Approximate values from a learned model for known or invented materials (not simulated directly).

1. In7Si2 in #123: ML-DFT-r2SCAN electrical resistivity at 300 K 16.9 μΩ cm
2. AlLa2Rh4Ti in #123: ML-DFT-r2SCAN electrical resistivity at 300 K 35.3 μΩ cm
3. GeIrMn2 in #123: ML-DFT-PBEsol electrical resistivity at 300 K 41.3 μΩ cm
4. Rh5ScTa2Ti2 in #139: ML-DFT-r2SCAN electrical resistivity at 300 K 40.0 μΩ cm
5. Cr2RbTe4 in #166: ML-DFT-r2SCAN electrical resistivity at 300 K 98 μΩ cm
6. Ho3Cd8 in R-3m: ML-DFT-r2SCAN electrical resistivity at 300 K 36.0 μΩ cm
7. Pd3Pt4Sb4Sn in #194: ML-DFT-r2SCAN electrical resistivity at 300 K 26.9 μΩ cm
8. KPt10Sb3 in #5: ML-DFT-r2SCAN electrical resistivity at 300 K 53 μΩ cm
9. Al12Pd3YZn in #166: ML-DFT-r2SCAN electrical resistivity at 300 K 17.1 μΩ cm
10. Al10Sc6TaTe4 in #167: ML-PBEsol with spin–orbit coupling electrical resistivity at 300 K 61 μΩ cm
11. In3Fe2BiRh4Au2 in R-3m: ML-DFT-PBEsol electrical resistivity at 300 K 33.9 μΩ cm
12. Y3InP4 in C2/m: ML-DFT-PBEsol electrical resistivity at 300 K 50 μΩ cm
13. ZrPd12 in I4/mmm: ML-DFT-r2SCAN electrical resistivity at 300 K 18.6 μΩ cm
14. BCoPd4 in #12: ML-DFT-r2SCAN electrical resistivity at 300 K 10.2 μΩ cm
15. ordered ZrGe1.5Si0.5 in #51: ML-DFT-r2SCAN electrical resistivity at 300 K 21.9 μΩ cm
16. AlPd2U2 in #127: ML-DFT-r2SCAN electrical resistivity at 300 K 106 μΩ cm